Estimated by a model fitted to DFT

NiAl(110) [Pm-3m]/Nb5Se4(100) [I4/m] interface; surrogate r²SCAN+rVV10; work of separation 0.8 J/m²
Fd-3m YIr2(100) on Pnma NdRhO3(100); surrogate r²SCAN+rVV10 (remark: this method failed a lab check: work of separation); work of separation 3.7 J/m²
I4/mcm V5Si3(110) on P-31m Ta2N(0001); surrogate r²SCAN+rVV10; work of separation 5.2 J/m²
LaOF(100) [P4/nmm]/SrIn2O4(001) [Pnma] interface; surrogate r²SCAN+rVV10; work of separation 1.1 J/m²
BaAg5(0001) [P6/mmm]/YPd3(100) [Pm-3m] interface; surrogate r²SCAN+rVV10; work of separation 2.7 J/m²
LiTl(100) [Pm-3m]/Ta3AlC2(0001) [P63/mmc] interface; surrogate r²SCAN+rVV10; work of separation 2.4 J/m²
LaMg2(111) [Fd-3m]/ZrO2(111) [Fm-3m] interface; surrogate r²SCAN+rVV10 (remark: this method failed a lab check: work of separation); work of separation 1.3 J/m²
AuSn4(001) [Ccce]/NiMnSb(110) [F-43m] interface; surrogate r²SCAN+rVV10; work of separation 1.5 J/m²
Pd7Se2(001) [P21/c]/ZrIr3(100) [Pm-3m] interface; surrogate r²SCAN+rVV10; work of separation 4.1 J/m²
Pnma LaAsTe(001) on Pnnm OsP2(010); surrogate r²SCAN+rVV10; work of separation 1.1 J/m²
Ru7B3(0001) [P63mc]/GeSb2Te4(0001) [R-3m] interface; surrogate r²SCAN+rVV10 (remark: this method failed a lab check: work of separation); work of separation 2.5 J/m²
YSi2(10-10) [P6/mmm]/SrZrO3(001) [Pnma] interface; surrogate r²SCAN+rVV10 (remark: this method failed a lab check: work of separation); work of separation 1.2 J/m²
Ti2GaN(0001) [P63/mmc]/YbPd(111) [Pm-3m] interface; surrogate r²SCAN+rVV10; work of separation 3.5 J/m²
Os(10-11) [P63/mmc]/CdS(11-20) [P63mc] interface; surrogate r²SCAN+rVV10 (remark: this method failed a lab check: work of separation); work of separation 2.2 J/m²
P63/mmc Lu(0001) on Pm-3n Mo3Ge(111); surrogate r²SCAN+rVV10; work of separation 4 J/m²
I4/mcm Nb5Si3(100) on R-3 NiTiO3(10-11); surrogate r²SCAN+rVV10 (remark: this method failed a lab check: work of separation); work of separation 2.7 J/m²
Tc(10-11) [P63/mmc]/Nb2Se3(10-1) [P21/m] interface; surrogate r²SCAN+rVV10; work of separation 2.3 J/m²
Ta2C(01-11) [P-3m1]/Hf5Te4(110) [I4/m] interface; surrogate r²SCAN+rVV10; work of separation 2 J/m²
Sr2Ru3O10(10-1) [C2/m]/NdS(100) [Fm-3m] interface; surrogate r²SCAN+rVV10; work of separation 3.7 J/m²
R-3m MgCN2(01-12) on I4/mmm Na2HgO2(001); surrogate r²SCAN+rVV10; work of separation 0.5 J/m²
TaN(100) [Fm-3m]/BaNb4O6(001) [P4/mmm] interface; surrogate r²SCAN+rVV10; work of separation 1.9 J/m²
WC(11-20) [P-6m2]/TaB2(10-12) [P6/mmm] interface; surrogate r²SCAN+rVV10; work of separation 3.8 J/m²
Y2GeO5(10-1) [C2/c]/Y2SiO5(10-1) [C2/c] interface; surrogate r²SCAN+rVV10; work of separation 2.2 J/m²
P4/nmm WO3(001) on P4/nmm BiOBr(001); surrogate r²SCAN+rVV10; work of separation 0.3 J/m²